These calculated values have been blurred a little, so none is exact

Al2O3 (C2/m), In migration by the interstitial mechanism, θ-phase, charge +1; approximate r2SCAN; migration enthalpy (along [0 1 0]) 0.85 eV
zinc-blende GaAs, Si at a site normally held by Ga next to Te substituting for As; approximate HSE06; energy released by the reaction Si_Ga(+1) + Te_As(+1) + 2 e⁻ → Si_Ga–Te_As(0) -0.18 eV
wurtzite BeO, single B atom replacing Be and an interstitial H atom on neighbouring sites; approximate HSE06; thermodynamic 0/-2 level above the valence band 7.88 eV
Ge (Fd-3m), 0 state of As atom at an interstitial site, diamond-cubic, unpaired electrons: 1; approximate r2SCAN; migration barrier (in all three dimensions) 0.33 eV
wurtzite AlN (P63mc), substitutional zinc on the aluminum sublattice beside sulfur substituting for nitrogen; approximate HSE06; stabilization energy of the pair in S_N(+1) + Zn_Al(-1) → S_N–Zn_Al(0) 1.23 eV
fcc Ni (Fm$\bar{3}$m, no. 225), diffusion of Ni-site vanadium via Ni vacancies; approximate r2SCAN; E$_m$ (3D) 1.24 eV
4H-SiC (P63mc), O atom occupying a C site next to an O atom at an interstitial site; approximate HSE06; binding energy for E_F pinned at the valence band's top 0.74 eV
cubic Y2O3 (Ia-3), F in place of one O atom next to a vacancy on the O site; approximate HSE06; binding energy of the complex formed via F_O(-1) + v_O(-1) → F_O–v_O(-2) 0.5 eV
HfZrO4 (Pc), C on O's site next to La on Zr's site, an ordered alloy; approximate HSE06 (remark: the host may rearrange around C_O–La_Zr(+3); the host may rearrange around C_O(+4)); binding energy with the Fermi level at mid-gap 0.91 eV
zircon, ZrSiO4, oxygen vacancy; approximate HSE06; +2/0 thermodynamic level (from VBM) 3.34 eV
tetragonal SrTiO3 (I4/mcm), complex of aluminum replacing a titanium atom and a scandium atom occupying a titanium site; approximate HSE06 (remark: sensitive to the host's soft mode; the perfect host can distort, which the reference lacks; the host may rearrange around Al_Ti–Sc_Ti(0)); (0/-2) level measured from the valence band maximum 0.57 eV
zinc-blende InP, Zn on In's site next to a vacancy of In; approximate HSE06 (remark: Zn_In–v_In(0) can rearrange into a lower defect; the host may rearrange around Zn_In–v_In(0); Zn_In–v_In can rearrange into a lower defect); 0/-3 charge-state transition energy above the VBM 1.85 eV
Y3Al5O12 (Ia-3d), S_O-V_O pair in charge state 0, garnet; approximate r2SCAN (remark: At the highest saddle the closed shell isn't the lowest electronic state); rate-limiting migration barrier (along [1 -1 -1]) 3.33 eV
zinc-blende ZnSe, Cl on Se's site next to a vacancy of Se; approximate HSE06 (remark: the host may rearrange around Cl_Se–v_Se(+1)); energy released by the reaction Cl_Se(+1) + v_Se(0) → Cl_Se–v_Se(+1) 0.06 eV
orthorhombic YF3, Ta interstitial in charge state +2, unpaired electrons: 1; approximate r2SCAN; kinetic barrier to long-range diffusion (along [0 1 0]) 1.39 eV
bulk hexagonal BN, N replacing a B atom next to Si replacing a B atom; approximate HSE06 (remark: the host may rearrange around N_B–Si_B(0)); fixed-charge binding energy (q = 0) 0.63 eV